Machine-learning estimates, not calculations

{"formula": "bixbyite In2O3", "sg": "Ia-3", "case": "P on O's site next to Zn on In's site", "xc": "ML-HSE", "remark": "shallow levels aren't counted", "E_CBM - E(+4/+2) [eV]": 0.81}
{"formula": "monoclinic HfO2", "sg": "P21/c", "case": "As on O's site next to N on O's site", "xc": "ML-estimated HSE", "remark": "shallow levels aren't counted", "E_CBM - E(+1/0) [eV]": 2.98}
{"formula": "CuAu-I ordered In0.5Ga0.5As", "sg": "P-4m2, tetragonal", "case": "tin on the gallium site next to niobium on the indium site, compositionally ordered alloy", "xc": "ML-predicted HSE", "remark": "shallow levels aren't counted", "E_CBM - E(+3/+1) [eV]": 0.6}
{"formula": "hexagonal BN", "case": "interstitial nitrogen next to niobium on the boron site", "xc": "ML-predicted HSE", "remark": "shallow levels aren't counted", "E_CBM - E(-2/-3) [eV]": 0.35}
{"formula": "rhombohedral LaAlO3", "case": "silicon on the oxygen site next to sodium on the aluminum site", "xc": "ML-HSE", "remark": "shallow levels aren't counted", "E_CBM - E(+6/+4) [eV]": 4.84}
{"formula": "α-quartz SiO2", "sg": "P3_221, trigonal", "case": "strontium on the silicon site next to arsenic on the silicon site", "xc": "ML-predicted HSE", "remark": "shallow levels aren't counted", "E_CBM - E(+1/0) [eV]": 6.11}
{"formula": "alpha-quartz GeO2", "sg": "P3_121, trigonal", "case": "tellurium on the oxygen site next to hafnium on the germanium site", "xc": "ML-estimated HSE", "remark": "shallow levels aren't counted", "E_CBM - E(+4/+3) [eV]": 4.94}